Approximate values from a learned model (not simulated directly):

## trigonal Sc₃₅W₃₆ in P3m1
ML-r2SCAN meta-GGA results
shear modulus: 58 GPa